Output of a DFT surrogate (not calculations)

We ran ML-r²SCAN+rVV10 on SrSe2F10 (space group C2/c) (remark: without LO-TO splitting) and found that its highest optical phonon frequency at Γ is 659 cm-1.
We ran ML-r²SCAN+rVV10 on the (011) surface plane of V11Fe (space group Immm) and found that its work function φ is 3.95 eV.
We ran ML-r2SCAN meta-GGA on Na2Ca3F8 (space group R-3m) and found that its r2SCAN-calculated ε_inf is 1.93.
When amorphous iron-zirconium-boron alloy (84 at.% Fe, 6 at.% Zr and 10 at.% B) is calculated with ML-r2SCAN meta-GGA (remark: a learned potential made the glass), the ρ is 7.44 g/cm^3.